ML-DFT (r2SCAN) gives rhombohedral Ga8Na2S15Si (#167) an average electron effective mass of 0.4 m₀. ML-r2SCAN+rVV10 predicts that the X1 oxyorthosilicate-structured La2SiO5(−101)/Al(111) interface (remark: this method failed a lab check) has a separation work of 0.9 J/m2. ML-DFT (r2SCAN) gives the a-SiO2/a-HfO2 interface with Ba–Ti oxide interlayer (cation ratio 50:50) (remark: a learned potential made the glass; this method failed a lab check; the HfO2 is largely crystalline) a Vth shift of -0.78 V. ML-r2SCAN+rVV10 predicts that a (21-30)-oriented surface of hexagonal Be2Zr (#191) has a γ_surf of 2.6 J/m2.